Task: estimate the ML-r²SCAN+rVV10 result for Bi2Sb3P3 (P1).
Answer: ρλ along the worst axis 237 ×10⁻¹⁶ Ω m²